Estimated by a model fitted to DFT

Calculations on Sb on C's site next to a vacancy of C in 4H-SiC (P63mc) with ML-predicted DFT-HSE06 (remark: shallow levels aren't counted) yield a (3+/1+) defect level below the bottom of the conduction band of 2.07 eV.
Calculations on the W(Hf)–v(O) complex in ferroelectric orthorhombic hafnium dioxide with estimated DFT-HSE06 (remark: shallow levels aren't counted) yield a (4−/6−) defect level above the top of the valence band of 5.83 eV.